Estimated by a model fitted to DFT

Substitutional Lu on the Hf site paired with substitutional La on the Hf site (Lu_Hf–La_Hf) in ferroelectric orthorhombic HfO2 was studied in ML-predicted hybrid DFT (HSE06), where its E_b for Fermi level at the host's own trapped hole's level (energy released on pairing) equals 0.69 eV.
Substitutional Hf on the Zn site paired with substitutional F on the O site (Hf_Zn–F_O) in InGaZnO4 in P2/m, no. 10 (ordered alloy) was studied in surrogate hybrid DFT (HSE06), where its E_b for neutral defects (energy released on pairing) equals -0.69 eV.
Interstitial Na paired with substitutional Be on the B site (Na_i–Be_B) in cubic BN was studied in surrogate hybrid DFT (HSE06), where its E_b for E_F at the CBM (energy released on pairing) equals 1.04 eV.
Substitutional Si on the Ti site paired with substitutional Li on the Sr site (Si_Ti–Li_Sr) in tetragonal SrTiO3 was studied in ML-hybrid DFT (HSE06), where its E_b for Li_Sr^{0} + Si_Ti^{0} ⇌ (Li_Sr-Si_Ti)^{0} (energy released on pairing) equals 0.03 eV.
Within estimated hybrid DFT (HSE06), substitutional Ge on the C site paired with substitutional B on the Si site (Ge_C–B_Si) in 4H-SiC is found to have an E_b for B_Si^{0} + Ge_C^{0} ⇌ (B_Si-Ge_C)^{0} (energy released on pairing) of 1.86 eV.
Interstitial F paired with substitutional Y on the Zn site (F_i–Y_Zn) in wurtzite ZnO was studied in ML-predicted hybrid DFT (HSE06), where its E_b for E_F at midgap (energy released on pairing) equals 1.04 eV.
Within ML-estimated hybrid DFT (HSE06), interstitial H paired with substitutional Ag on the Si site (H_i–Ag_Si) in alpha-quartz SiO2 in P3_221, no. 154 is found to have an E_b for Ag_Si^{-3} + H_i^{+1} ⇌ (Ag_Si-H_i)^{-2} (energy released on pairing) of 4.09 eV.
Substitutional N on the O site paired with substitutional In on the Zr site (N_O–In_Zr) in baddeleyite (ZrO2) was studied in surrogate hybrid DFT (HSE06), where its E_b for neutral defects (energy released on pairing) equals 1.95 eV.
Within ML-estimated hybrid DFT (HSE06), substitutional Te on the N site paired with substitutional Si on the Ga site (Te_N–Si_Ga) in wurtzite GaN is found to have an E_b for Si_Ga^{+1} + Te_N^{+1} ⇌ (Si_Ga-Te_N)^{+2} (energy released on pairing) of -0.61 eV.
Interstitial Fe paired with a substitutional N impurity (Fe_i–N_Si) in c-Si was studied in estimated hybrid DFT (HSE06), where its E_b for N_Si^{0} + Fe_i^{0} ⇌ (N_Si-Fe_i)^{0} (energy released on pairing) equals 1.31 eV.
Within ML-hybrid DFT (HSE06), substitutional Zr on the Si site paired with substitutional Mg on the Si site (Zr_Si–Mg_Si) in HfSiO4 in I4_1/amd, no. 141 is found to have an E_b for E_F at the CBM (energy released on pairing) of -0.87 eV.
Within surrogate hybrid DFT (HSE06), interstitial Mn paired with substitutional K on the In site (Mn_i–K_In) in bixbyite In2O3 is found to have an E_b for neutral defects (energy released on pairing) of 4.65 eV.
Substitutional Sr on the Mg site paired with substitutional C on the Mg site (Sr_Mg–C_Mg) in rock-salt MgO was studied in ML-hybrid DFT (HSE06), where its E_b for E_F at the CBM (energy released on pairing) equals 1.43 eV.
Interstitial Li paired with a substitutional Mg impurity (Li_i–Mg_C) in diamond (C) was studied in estimated hybrid DFT (HSE06), where its E_b for neutral defects (energy released on pairing) equals 5.93 eV.
Interstitial H paired with substitutional Cu on the W site (H_i–Cu_W) in 2H-WS2 was studied in ML-hybrid DFT (HSE06), where its E_b for neutral defects (energy released on pairing) equals 1.94 eV.
C on Si's site next to Re on Si's site in beta-Si3N4 in P63/m was studied in ML-estimated hybrid DFT (HSE06), where its E_b for C_Si^{0} + Re_Si^{+1} ⇌ (C_Si-Re_Si)^{+1} (energy released on pairing) equals 0.66 eV.
Within surrogate hybrid DFT (HSE06), substitutional Si on the As site paired with substitutional Lu on the Ga site (Si_As–Lu_Ga) in zinc-blende GaAs in F-43m, no. 216 is found to have an E_b for E_F at the VBM (energy released on pairing) of 0.09 eV.
Within surrogate hybrid DFT (HSE06), interstitial Co paired with substitutional C on the La site (Co_i–C_La) in hexagonal La2O3 in P-3m1, no. 164 is found to have an E_b for C_La^{-3} + Co_i^{+1} ⇌ (C_La-Co_i)^{-2} (energy released on pairing) of 2.34 eV.
Within estimated hybrid DFT (HSE06), an O vacancy paired with substitutional W on the Sn site (V_O–W_Sn) in romarchite (SnO) is found to have an E_b for W_Sn^{+1} + V_O^{0} ⇌ (W_Sn-V_O)^{+1} (energy released on pairing) of 0.31 eV.
Within ML-estimated hybrid DFT (HSE06), interstitial Na paired with interstitial Co (Na_i–Co_i) in α-quartz GeO2 is found to have an E_b for Co_i^{+1} + Na_i^{-1} ⇌ (Co_i-Na_i)^{0} (energy released on pairing) of 1.65 eV.
N on Se's site next to Si on W's site in 2H-WSe2 in P63/mmc was studied in ML-hybrid DFT (HSE06), where its E_b for N_Se^{-1} + Si_W^{0} ⇌ (N_Se-Si_W)^{-1} (energy released on pairing) equals 0.06 eV.
Within ML-estimated hybrid DFT (HSE06), substitutional B on the Ge site paired with substitutional Al on the Si site (B_Ge–Al_Si) in zinc-blende Si0.5Ge0.5 (ordered alloy) is found to have an E_b for Al_Si^{-1} + B_Ge^{-1} ⇌ (Al_Si-B_Ge)^{-2} (energy released on pairing) of -0.31 eV.
Within estimated hybrid DFT (HSE06), substitutional P on the O site paired with substitutional B on the Be site (P_O–B_Be) in bromellite (BeO) is found to have an E_b for B_Be^{+1} + P_O^{-1} ⇌ (B_Be-P_O)^{0} (energy released on pairing) of 2.47 eV.
Substitutional Zn on the Al site paired with substitutional Ca on the Al site (Zn_Al–Ca_Al) in sapphire (Al2O3) was studied in ML-predicted hybrid DFT (HSE06), where its E_b for neutral defects (energy released on pairing) equals 0.58 eV.
Substitutional Ga on the Mo site paired with substitutional Cl on the S site (Ga_Mo–Cl_S) in 2H-MoS2 in P6_3/mmc, no. 194 was studied in ML-predicted hybrid DFT (HSE06), where its E_b for neutral defects (energy released on pairing) equals 1.77 eV.
Substitutional W on the Al site paired with substitutional As on the Al site (W_Al–As_Al) in wurtzite AlN in P6_3mc, no. 186 was studied in ML-predicted hybrid DFT (HSE06), where its E_b for As_Al^{+2} + W_Al^{+2} ⇌ (As_Al-W_Al)^{+4} (energy released on pairing) equals -1.85 eV.
Within surrogate hybrid DFT (HSE06), interstitial F paired with substitutional Zn on the Ga site (F_i–Zn_Ga) in monoclinic Ga2O3 is found to have an E_b for Zn_Ga^{+1} + F_i^{0} ⇌ (Zn_Ga-F_i)^{+1} (energy released on pairing) of 0.51 eV.
Hf on Y's site next to interstitial K in cubic Y2O3 in Ia-3 was studied in estimated hybrid DFT (HSE06), where its E_b for E_F at midgap (energy released on pairing) equals -0.07 eV.